Estimated by a model fitted to DFT

According to surrogate HSE06, Iᵢ diffusion in tetragonal ZrO₂ (charge state +1) has a migration barrier of 1.14 eV.